{"formula": "Be3Sn2P4Te", "sg": "I-4m2, tetragonal", "xc": "ML-r²SCAN+rVV10", "shear modulus [GPa]": 52}
{"formula": "AgMnF4", "sg": "I41md", "xc": "ML-HSE06 hybrid DFT", "predicted band gap [eV]": 2.59}